Estimates only: a machine-learned model predicted what each named method would give, and no value below is a calculation or measurement. Some random noise has been added.

For a system consisting of a vacancy decorated with two Sn and one Mg on adjacent substitutional sites in Ge (Fd-3m), the ML-estimated HSE06 vacancy-dopant cluster binding energy (amount by which the neutral cluster lies below all its isolated neutral parts) is 2.58 eV.
According to ML-estimated r2SCAN+rVV10, the relaxed work of adhesion for the Rh(001)/spinel-type ZnGa2O4(001) interface after the addition of 8.7 atoms of P per square nanometre (remark: this method failed a lab check: a work of adhesion's change between two substrates) equals 0.9 J/m².
For a system consisting of the nearest-neighbour pair of a single Zn vacancy and an extra Ti atom between lattice sites in ZnO (P63mc) (remark: all defects neutral), the ML-estimated HSE06 pairwise binding energy is 8.2 eV.
If ML-estimated HSE06 is used for a complex of the Mo vacancy and one Sr atom in place of a host Te atom at nearest-neighbour separation in monolayer MoTe2, the resulting neutral-pair binding energy is 1.9 eV.
In the ML-estimated r2SCAN description of an interstitial W atom sitting between the ZrOs film and the Si(001) surface (remark: an idealized interface), the segregation energy (dopant energy at the best interface site minus that inside the semiconductor) is -2.06 eV.
For a single Ag atom replacing Si with Fe at a site normally held by Si as its nearest neighbour in SiGe, the ML-estimated HSE06 pair stabilization energy (energy saved by combining two neutral defects into a neutral complex) is 0.7 eV.
Evaluating the segregation energy (minimum dopant energy over interface sites minus its energy within the semiconductor) for B at an interstitial site located at the SiGe(110)/YSi boundary (remark: an idealized interface) with ML-estimated r2SCAN gives about -1.4 eV.
Density functional theory with ML-estimated r2SCAN puts the best-site segregation energy (interface minus semiconductor interior) for the TaGe2/Ge(111) interface with P occupying one Ge site (remark: an idealized interface) at -1.0 eV.
Using ML-estimated r2SCAN, we find that the work of separation for Sb(0001)/NaCl(001) (rock salt structure) with a sheet density of 1.1e15 Cl atoms per cm² between film and substrate (remark: not checked against measurements) is about 0.20 J/m².
For the pair binding strength (energy by which the neutral pair lies below its separate neutral constituents) for the W interstitial and C on the O sublattice in adjacent positions in the α-Al2O3 lattice, the ML-estimated HSE06 value is about 6.6 eV.
The ML-estimated HSE06 value of the binding energy (drop in energy from two distant neutral defects to one neutral pair) for a single Sc interstitial with a single Hf interstitial as its nearest neighbour in Y2O3 is -0.6 eV.
For FeB-type HfSi(210) coated with Nb(110), with Zr at 1.07 monolayer coverage at the boundary (remark: this method has passed no lab check, and failed one on pairs that react), we find the ML-estimated r2SCAN+rVV10 relaxed separation work to be about 3.2 J/m².
If you need the segregation energy for amorphous In0.9P0.1O1.6 on Si(001) with an extra Al atom between lattice sites at the interface (remark: an idealized interface; a learned potential made the glass), ML-estimated r2SCAN gives -6.8 eV.
The relaxed work of separation (impurity left on the energetically preferred surface) obtained with ML-estimated r2SCAN for the Ca(001)-on-ScB2(10-11) (aluminium diboride structure) interface carrying H at an areal density of 11.1 nm^-2 (remark: not checked against measurements) is 1.4 J/m².
Modelling the P-on-Si substitution sitting between the Ca (fcc) film and the SiGe(110) surface (remark: an idealized interface) with ML-estimated r2SCAN, one finds that the energy of segregation (dopant at the optimal interface site minus dopant in the semiconductor) is -1.1 eV.
Checked the ML-estimated HSE06 binding energy (cost of moving the two defects far apart, all species neutral) for the Li interstitial directly beside an extra Ti atom between lattice sites in GaP (F-43m) and got 0.6 eV.
Within ML-estimated HSE06, the binding energy (cost of moving the two defects far apart, all species neutral) for the nearest-neighbour pair of the Ni_Ge substitutional defect and the Si vacancy in SiGe comes to about 1.5 eV.
